Estimated by a model fitted to DFT

| formula | space group | case | functional | remark | result |
|---|---|---|---|---|---|
| m-HfO2 | - | complex of a Lu_Hf substitution and an extra, interstitial Co atom | surrogate HSE06 | - | fixed-charge binding energy (q = +2) 0.94 eV |
| m-ZrO2 | - | missing O atom beside a Sn_Zr substitution | ML-HSE06 | shallow levels aren't counted | E(+2/0) − E_VBM 3.06 eV |
| C | Fd-3m | In on C's site next to Pd on C's site | ML-estimated HSE06 | shallow levels aren't counted | transition level above valence band (+1/0) 1.69 eV |
| zinc-blende ZnSe | - | Pt(i) with charge 0 | ML-predicted HSE06 | - | migration enthalpy 0.69 eV |
| α-Al2O3 | - | nearest-neighbor pair of a carbon interstitial and a Zn_Al substitution | surrogate HSE06 | - | reaction energy gain for Zn_Al(-1) + C_i(+4) → Zn_Al–C_i(+3) 2.53 eV |
| SiO2 | - | interstitial C [-2], α-quartz | ML-estimated HSE06 | - | migration barrier 1.74 eV |
| SiC | - | As_Si + V_Si complex with charge -1, 4H | estimated r2SCAN | - | kinetic barrier to long-range diffusion 3.84 eV |
| β-Ga2O3 | - | As_O-Sn_Ga complex | ML-predicted HSE06 | - | binding energy (attraction positive) for As_O(-1) + Sn_Ga(+1) → As_O–Sn_Ga(0) 0.6 eV |